These calculated values have been blurred a little, so none is exact

Calculations on interstitial Zn diffusion in gallium antimonide (charge state 0) with approximate DFT (r2SCAN) (remark: At the lowest form or the saddle a carrier is only weakly bound, and spreads over much of the supercell) yield an energy barrier for three-dimensional migration of 1.9 eV.

With approximate hybrid DFT (HSE06), we obtain for an Al-for-Ga substitution paired with an Al-for-Ga substitution (Al_Ga–Al_Ga) in beta-gallium oxide (C2/m) a complex binding energy (neutral pair from neutral constituents, > 0 is attractive) of 0.43 eV.

With approximate hybrid DFT (HSE06), we obtain for an As substitutional paired with an Al substitutional (As_C–Al_C) in cubic carbon (Fd-3m) a complex binding energy (Al_C^{1+} + As_C^{1+} ⇌ (Al_C–As_C)^{2+}, > 0 is attractive) of 0.42 eV.

Calculations on a Ta-for-Hf substitution paired with a Si-for-Hf substitution (Ta_Hf–Si_Hf) in polar orthorhombic hafnium oxide (Pca2_1) with approximate hybrid DFT (HSE06) (remark: some electrons of Si_Hf–Ta_Hf(-6) may be the host's own; Si_Hf–Ta_Hf(-6) may not be converged; the host may rearrange around Si_Hf–Ta_Hf(-6); some electrons of Ta_Hf(-4) may be the host's own) yield a complex binding energy (Si_Hf^{2-} + Ta_Hf^{4-} ⇌ (Si_Hf–Ta_Hf)^{6-}, > 0 is attractive) of -0.62 eV.